ML estimates for real and hypothetical materials (not simulated directly)

Cs2Y11Al2RhF48 (P2/m) was studied in ML-HSE, where its estimated band-gap energy equals 2.5 eV. a (112)-oriented Sr5Sb3F surface (I4/mcm) (from the bulk band edges) was studied in ML-HSE, where its ionization energy equals 2.5 eV.